Machine-learning estimates, not calculations

Compound & Functional & Remark & W_sep [J/m²] \\
\hline
SiO2(101) [I-42d] on top of palmierite-type Ba3P2O8(0001) & ML-r2SCAN+rVV10 & - & 0.55 \\
Cmc21 Gd3GaO6(110) on R-3m NaN3(01-12) & ML-r2SCAN+rVV10 & - & 0.95 \\
cubic KZnF3(100) on top of orthorhombic InS(100) & ML-r2SCAN+rVV10 & - & 0.32 \\
cubic BP(110) on top of cubic RuSi(110) & ML-r2SCAN+rVV10 & - & 2.84 \\
B1 NdSb(100) on top of rock-salt NbN(100) & ML-r2SCAN+rVV10 & - & 1.31 \\
cubic YPt3(100) on top of monoclinic Sr2Ru3O10(10-1) & ML-r2SCAN+rVV10 & - & 3.59 \\
rhombohedral AgScO2(0001) on top of kesterite-type Cu2ZnSnS4(100) & ML-r2SCAN+rVV10 & - & 1.11 \\
F-43m BAs(110) on R-3 MgPdF6(01-12) & ML-r2SCAN+rVV10 & - & 1.71 \\
Fm-3m Xe(111) on R-3m GeSb2Te4(0001) & ML-r2SCAN+rVV10 & - & 0.19 \\
tetragonal BaTiO3(100) on top of tetragonal CdZnTe2(001) [zincblende (100)] & ML-r2SCAN+rVV10 & - & 0.67 \\
Fm-3m CoSi2(111) on Pm-3m TmIn3(110) & ML-r2SCAN+rVV10 & - & 2.24 \\
face-centered cubic Pd(100) on top of cubic FeCo(110) & ML-r2SCAN+rVV10 & - & 4.19 \\
fcc Cu(110) on top of B2 HoHg(111) & ML-r2SCAN+rVV10 & - & 2.78 \\
cubic MgRh2O4(100) on top of cubic SrSe(100) & ML-r2SCAN+rVV10 & - & 1.81 \\
hexagonal Nd(0001) on top of cubic ZnS(110) & ML-r2SCAN+rVV10 & this method failed a lab check: work of separation & 1.71 \\
antifluorite Rh2P(100) on top of orthorhombic CuSbS2(001) & ML-r2SCAN+rVV10 & this method failed a lab check: work of separation & 2.98 \\
body-centered cubic Ra(110) on top of tetragonal LaCuOSe(102) & ML-r2SCAN+rVV10 & this method failed a lab check: work of separation & 0.84 \\
Fddd TiSi2(010) on Pnma TlAgTe(001) & ML-r2SCAN+rVV10 & this method failed a lab check: work of separation & 1.43 \\
cubic Nb3Pt(111) on top of tetragonal Mn2Au(110) & ML-r2SCAN+rVV10 & - & 3.25 \\
rock-salt ThGe(100) on top of post-perovskite CaPtO3(011) & ML-r2SCAN+rVV10 & this method failed a lab check: work of separation & 2.81 \\
P-6m2 MoP(10-10) on Pm-3m ThRh3(110) & ML-r2SCAN+rVV10 & - & 4.2 \\
TiAl-terminated Ti3AlC(111) (antiperovskite structure)/Be(0001) interface & ML-r2SCAN+rVV10 & this method has passed no lab check, and failed one on pairs that react & 3.79 \\
hexagonal YB2(11-20) on top of hexagonal Sr(0001) & ML-r2SCAN+rVV10 & - & 1.53 \\
CsCl-type YbPd(111) on top of CsCl-type HoRh(110) & ML-r2SCAN+rVV10 & - & 2.43 \\
cubic HfN(100) on top of tetragonal MnPd(001) & ML-r2SCAN+rVV10 & - & 2.65 \\
rhombohedral Bi(01-12) on top of orthorhombic Cu2SnTe3(010) & ML-r2SCAN+rVV10 & - & 0.35 \\
orthorhombic CsS(010) on top of trigonal Se(10-10) & ML-r2SCAN+rVV10 & - & 0.32 \\
γ-Ni(100) on top of monoclinic Nb2Se3(10-1) & ML-r2SCAN+rVV10 & - & 1.92 \\
Cmce CoGe2(201) on Fm-3m Rh2P(110) & ML-r2SCAN+rVV10 & - & 2.88 \\
tetragonal MoSi2(110) on top of hexagonal MgB2(0001) & ML-r2SCAN+rVV10 & - & 4.2 \\
rutile-type IrO2(101) on top of trigonal SrMg2As2(10-11) & ML-r2SCAN+rVV10 & this method failed a lab check: work of separation & 1.71 \\
tetragonal Pb2ZrTiO6(110) [perovskite (100)] on top of hexagonal KSnAs(10-10) & ML-r2SCAN+rVV10 & - & 0.88 \\